Provenance: each value below was estimated by a machine-learned model emulating the named method, and none was calculated or measured. Some random noise has been added.

What does ML-estimated r2SCAN give for the segregation energy (energy change on moving the dopant from inside the semiconductor to its most stable interface site) of one H atom in an interstitial position at the interface between Pt and Ge(111) (remark: an idealized interface)? -1.2 eV.
The predicted interfacial segregation energy (energy at the preferred interface site, taking the semiconductor interior as zero) for Ti (hcp) on SiGe(110) with Sb on a host lattice site at the interface (remark: an idealized interface), using ML-estimated r2SCAN, is about -1.2 eV.
For the segregation energy per atom (most stable interface position minus a position inside the semiconductor) of Ge substituting for Si at the junction of ScGe (CrB type) and Si(001) (remark: an idealized interface), ML-estimated r2SCAN yields about -0.4 eV.
The ML-estimated r2SCAN result for the segregation energy per atom (most stable interface position minus a position inside the semiconductor) of Bi at a site normally held by Si at an interface site in the amorphous SnO2/Si(001) stack (remark: an idealized interface; a learned potential made the glass) is -1.05 eV.
ML-estimated r2SCAN predicts the dopant segregation energy for an extra S atom between lattice sites at the buried interface of PtGe2 (CaCl2 type)-covered Si(001) (remark: an idealized interface) to be -1.7 eV.
The ML-estimated r2SCAN prediction for the segregation energy (negative when the best interface site is more stable than a site inside the semiconductor) of Al at an interstitial site at the interface of SiGe(001) with an overlayer of Cr3Ge (remark: an idealized interface) is -3.05 eV.
The ML-estimated r2SCAN data give the segregation energy (dopant energy at the best interface site minus that inside the semiconductor) for a substitutional Al atom at the plane of contact between Sc3Si5 and SiGe(001) (remark: an idealized interface) as -0.8 eV.
The predicted bulk-to-interface transfer energy (dopant energy at the best interface site minus that in the semiconductor) for an interstitial C atom at the SiGe(001) face beneath a layer of Sc5Si3 (remark: an idealized interface), using ML-estimated r2SCAN, is -3.4 eV.
Going by ML-estimated r2SCAN, the dopant segregation energy for interstitial Co at the boundary between Si(001) and a film of Mo (remark: an idealized interface) should be -2.7 eV.
If ML-estimated r2SCAN is used for a substitutional Zn atom at the interface of Si(001) with an overlayer of amorphous Al2Hf2O7 (remark: an idealized interface; a learned potential made the glass), the resulting interface segregation energy (referenced to the dopant inside the semiconductor, negative if the best interface site attracts it) is 0.0 eV.
In this work, the interfacial dopant segregation energy for CoSi on SiGe(110) with substitutional Bi on the Si site at the interface (remark: an idealized interface) at the ML-estimated r2SCAN level is -0.9 eV.
[ML-estimated r2SCAN] The segregation energy (dopant energy at the best interface site minus that inside the semiconductor) for the F_i defect placed at the amorphous Al0.9Mg0.1O1.45-on-SiGe(001) interface (remark: an idealized interface; a learned potential made the glass) is about -1.1 eV.
What does ML-estimated r2SCAN give for the segregation energy (negative when the best interface site is more stable than a site inside the semiconductor) of an extra Ni atom between lattice sites at the buried interface of WB-covered Si(001) (remark: an idealized interface)? -2.0 eV.
For a single Ta interstitial where CaSi (CrB type) meets Si(110) (remark: an idealized interface), the interfacial segregation energy (energy at the preferred interface site, taking the semiconductor interior as zero) expected from ML-estimated r2SCAN is about -0.6 eV.
Based on ML-estimated r2SCAN, the minimum segregation energy (interface minus semiconductor interior, at the most favourable site) for P on the Si sublattice where amorphous Zr0.6Tm0.4O1.54N0.17 meets Si(001) (remark: an idealized interface; a learned potential made the glass) is estimated at -0.99 eV.
As for one C atom in place of a host Si atom at the interface of Si(110) with an overlayer of Ga (remark: an idealized interface), the dopant segregation energy (positive if the dopant prefers the semiconductor interior to every interface site) with ML-estimated r2SCAN comes out at -0.9 eV.
